Crystal, Space group, System, Theory, Remark, Result
crystalline Pt3ZrC4 deposited on a-ZrO2, -, -, ML-r2SCAN meta-GGA, a learned potential made the glass, work per unit area to separate the interface without relaxation 2.2 J/m^2
SrB3O3(OH)5·H2O(001) slab, P-1, from the bulk band edges, ML-r2SCAN+rVV10, -, ionisation energy 6.9 eV
monolayer BiOI supported on Cd(10-10), -, -, ML-r2SCAN+rVV10 with HSE06 band edges, this method failed a lab check, electron Schottky barrier -0.4 eV
CoCsNaTe2, Cmc21, -, ML-r2SCAN meta-GGA, -, electronic dielectric permittivity ε_el (r2SCAN meta-GGA) 5.5
Cl8CsIn3, P-3m1, -, ML-r2SCAN+rVV10, -, m_h* 6 m_0
CaHf2Ir3, P4/mmm, -, ML-r2SCAN meta-GGA, -, bulk resistivity at room temperature 13 μΩ·cm
PbZrO3/CaZrO3 on NaNbO3(001), -, -, an ML model of a dielectric-dependent hybrid + SOC, this method failed a lab check, CBO (CaZrO3 − PbZrO3) 1.8 eV
Al3GdO6, R-3, -, ML-HSE06 hybrid DFT, -, predicted energy gap 6.5 eV
Al2BaSe2Te2, Cccm, -, ML-r2SCAN+rVV10, without LO-TO splitting, maximum zone-center phonon frequency (no LO-TO splitting) 402 1/cm
F-43m AgI(110) on Fm-3m ScN(100), -, -, ML-r2SCAN+rVV10 with HSE06 band edges, -, VBO (AgI − ScN) -0.7 eV
HfV on amorphous SiO2, -, -, ML-r2SCAN meta-GGA, a learned potential made the glass, work per unit area to separate the interface without relaxation 3.0 J/m^2
Ca3Ga2Sn3O12, Ia-3d, -, ML-r2SCANh, -, static dielectric constant ε_0 11